A fitted model's guesses for possibly hypothetical materials.

ML-r2SCAN predicts that the (100) surface of Ce2Al8La5SrO24 [P-4m2] has a surface energy of 1.6 J/m2.